Estimated by a model fitted to DFT

{"formula": "P63mc MoN(10-10) on I4/mmm Sr3Ti2O7(001)", "xc": "ML-r²SCAN+rVV10", "remark": "this method failed a lab check: work of separation", "work of separation [J/m²]": 1.61}
{"formula": "MgAl2O4(110) covered by TaN(10-11) (P-6m2)", "xc": "ML-r²SCAN+rVV10", "remark": "this method failed a lab check: work of separation", "work of separation [J/m²]": 2.68}
{"formula": "HfRu(110) covered by Mg(0001)", "xc": "ML-r²SCAN+rVV10", "work of separation [J/m²]": 2.5}
{"formula": "P2/c GdTaO4(001) on Fd-3m La2Sn2O7(100)", "xc": "ML-r²SCAN+rVV10", "work of separation [J/m²]": 1.53}
{"formula": "Ti(0001)–ZrSi(111) interface", "xc": "ML-r²SCAN+rVV10", "remark": "this method has passed no lab check, and failed one on pairs that react", "work of separation [J/m²]": 3.98}
{"formula": "WC(10-11) covered by FeB(001)", "xc": "ML-r²SCAN+rVV10", "work of separation [J/m²]": 4.01}
{"formula": "Ti3InN(111) covered by TbHg(111)", "xc": "ML-r²SCAN+rVV10", "work of separation [J/m²]": 2.83}
{"formula": "Fe4N(111) covered by WC(10-10)", "xc": "ML-r²SCAN+rVV10", "work of separation [J/m²]": 5.45}
{"formula": "R-3m Bi4Se3(0001) on I4/mmm Bi2O2Se(103)", "xc": "ML-r²SCAN+rVV10", "remark": "this method failed a lab check: work of separation", "work of separation [J/m²]": 0.43}
{"formula": "Ibam SiSe2(100) on R-3m Bi2Te2Se(0001)", "xc": "ML-r²SCAN+rVV10", "work of separation [J/m²]": 0.14}
{"formula": "hexagonal MoS2(0001) covered by tetragonal GeO2(110)", "xc": "ML-r²SCAN+rVV10", "work of separation [J/m²]": 0.37}
{"formula": "R32 Ni3S2(10-11) on F-43m LiAlGe(110)", "xc": "ML-r²SCAN+rVV10", "remark": "this method failed a lab check: work of separation", "work of separation [J/m²]": 1.3}
{"formula": "SrSn(010) covered by RhTe(10-10)", "xc": "ML-r²SCAN+rVV10", "work of separation [J/m²]": 0.99}
{"formula": "PtAl(100) covered by Ni3Se2(10-11)", "xc": "ML-r²SCAN+rVV10", "work of separation [J/m²]": 1.49}
{"formula": "Ti5Te4(100) covered by Au(100)", "xc": "ML-r²SCAN+rVV10", "work of separation [J/m²]": 1.22}
{"formula": "RbTmO2(0001) covered by YPt3(110)", "xc": "ML-r²SCAN+rVV10", "remark": "this method failed a lab check: work of separation", "work of separation [J/m²]": 0.61}
{"formula": "BaNb7O9(001) covered by Ir(111)", "xc": "ML-r²SCAN+rVV10", "work of separation [J/m²]": 2.04}
{"formula": "Zr3AlN(010) covered by TbMg(110)", "xc": "ML-r²SCAN+rVV10", "work of separation [J/m²]": 2.55}
{"formula": "AlSb(111)A covered by SnS(100)", "xc": "ML-r²SCAN+rVV10", "work of separation [J/m²]": 0.47}
{"formula": "hexagonal ZnS(0001)A covered by Sb(0001)", "xc": "ML-r²SCAN+rVV10", "remark": "this method failed a lab check: work of separation", "work of separation [J/m²]": 0.46}
{"formula": "tetragonal PbTiO3(100) covered by Bi2O2S(110)", "xc": "ML-r²SCAN+rVV10", "work of separation [J/m²]": 1}
{"formula": "Ru4Si3(001) covered by NdCd(100)", "xc": "ML-r²SCAN+rVV10", "work of separation [J/m²]": 3.78}
{"formula": "Ca(001)–Sr-terminated SrVO3(001) interface", "xc": "ML-r²SCAN+rVV10", "remark": "this method has passed no lab check, and failed one on pairs that react", "work of separation [J/m²]": 0.85}
{"formula": "Fm-3m AgBr(100) on Immm Li2PdO2(001)", "xc": "ML-r²SCAN+rVV10", "work of separation [J/m²]": 0.38}